Approximate values: calculated results with some random noise added.

The approximate r2SCAN number for the E(Ga site, 4th atomic layer of GaAs) − E(main interface site) of the Sc-for-Al or Sc-for-Ga substitution at the heterointerface of Al0.5Ga0.5As on (001)-oriented GaAs (sheet concentration of 1.56×10¹⁴ atoms/cm²) is 0.1 eV.
For the hexagonal TaSi2(0001)/cubic InAs(110) interface (remark: this method failed a lab check: a barrier's change between two metals on one substrate), the barrier height ΦBp expected from approximate r2SCAN+rVV10 with HSE06 band edges is about 0.81 eV.
Here the lowest total energy found for defects 3.23 Å apart minus that of the nearest pair in the +2 charge state for an indium–fluorine defect pair (In_Zn–F_O) in wurtzite ZnO (P6_3mc, No. 186) is given by approximate r2SCAN as -0.2 eV.
Q: What is the approximate r2SCAN+rVV10 with HSE06 band edges valence band offset (MoSSe relative to HfSeS) for a vertical HfSeS/MoSSe heterostructure of monolayers (remark: this method failed a lab check: barrier for holes)? A: 0.66 eV.
